triclinic tin tetraborate in P-1 was studied in ML-r2SCAN (remark: without LO-TO splitting), where its top optical phonon equals 1506 cm-1.
Within ML-r2SCAN, a (0 0 1)-oriented orthorhombic AlZn<sub>2</sub>Ir<sub>3</sub> surface in Cmmm is found to have a surface energy of 2.36 J/m2.
Within ML-r2SCAN+rVV10, amorphous Si93Zr7 oxynitride with 28% N (remark: a learned potential made the glass) is found to have a Young's modulus of 111 GPa.
Within ML-r2SCAN+rVV10, orthorhombic Al<sub>2</sub>Ga<sub>4</sub>Te<sub>3</sub>S<sub>3</sub> in Cmc2<sub>1</sub> (absolute temperature 300 K) is found to have an isotopically pure lattice thermal conductivity of 7.3 W/(m K).
orthorhombic Li<sub>2</sub>KAsO<sub>4</sub> in Pna2<sub>1</sub> was studied in ML-r2SCAN, where its static permittivity equals 6.7.
orthorhombic C<sub>4</sub>H<sub>6</sub>O<sub>3</sub>S<sub>2</sub> in I222 was studied in ML-r2SCAN and r2SCAN+rVV10, where its electronic permittivity equals 2.85.
Sr2CdZnSeS3 in Cm was studied in ML-r2SCAN+rVV10, where its energy of formation equals -1.58 eV/atom.
polar orthorhombic ZrO<sub>2</sub>(100)/cubic Y<sub>3</sub>Al<sub>5</sub>O<sub>12</sub>(110) was studied in ML-r2SCAN+rVV10 with HSE06 band edges, where its valence offset (film less substrate) equals -0.16 eV.